{"formula": "hexagonal ZrTh7O16", "sg": "P63mc", "xc": "ML-DFT (r2SCAN)", "isotope-pure κ_ph at T = 300 K, averaged over directions (BTE, r2SCAN) [W m⁻¹ K⁻¹]": 5.2}
{"formula": "monoclinic Zn2HgS3", "sg": "Cc", "xc": "ML-DFT (r2SCAN)", "isotope-pure κ_ph at T = 300 K, averaged over directions (BTE, r2SCAN) [W m⁻¹ K⁻¹]": 2.19}
{"formula": "PbMn2GeO8", "sg": "Pbam", "case": "at 300 K", "xc": "ML-r2SCAN+U", "κ_L (isotopically pure) [W m⁻¹ K⁻¹]": 14.0}
{"formula": "triclinic MoTcV7Sc7O32", "sg": "P1", "case": "calculated at 300 K", "xc": "ML-DFT (r2SCAN)", "κ_L (isotopically pure) [W m⁻¹ K⁻¹]": 3.8}
{"formula": "hexagonal RbFrS", "sg": "P63/mmc", "case": "calculated at 300 K", "xc": "ML-DFT (r2SCAN)", "κ_L (isotopically pure) [W m⁻¹ K⁻¹]": 0.78}
{"formula": "Nd6Ge3I2Cl4", "sg": "P1", "xc": "ML-r2SCAN+rVV10", "isotope-pure κ_ph at T = 300 K, averaged over directions (BTE, r2SCAN) [W m⁻¹ K⁻¹]": 2.20}
{"formula": "orthorhombic HfTb2S5", "sg": "Pnma", "case": "calculated at 300 K", "xc": "ML-DFT (r2SCAN)", "κ_L (isotopically pure) [W m⁻¹ K⁻¹]": 3.24}
{"formula": "SrGa12Si4O27", "sg": "P-3", "case": "at 300 K", "xc": "ML-DFT (r2SCAN)", "κ_L (isotopically pure) [W m⁻¹ K⁻¹]": 3.6}
{"formula": "orthorhombic MnYCsSe3", "sg": "Cmcm", "case": "calculated at 300 K", "xc": "ML-DFT (r2SCAN)", "κ_L (isotopically pure) [W m⁻¹ K⁻¹]": 1.52}
{"formula": "orthorhombic DyNaF4", "sg": "Pnma", "xc": "ML-DFT (r2SCAN)", "isotope-pure κ_ph at T = 300 K, averaged over directions (BTE, r2SCAN) [W m⁻¹ K⁻¹]": 2.23}
{"formula": "PdBr2", "sg": "R-3", "xc": "ML-r2SCAN+rVV10", "isotope-pure κ_ph at T = 300 K, averaged over directions (BTE, r2SCAN) [W m⁻¹ K⁻¹]": 1.00}
{"formula": "monoclinic BiK4Sb3", "sg": "P21", "xc": "ML-DFT (r2SCAN)", "isotope-pure κ_ph at T = 300 K, averaged over directions (BTE, r2SCAN) [W m⁻¹ K⁻¹]": 0.40}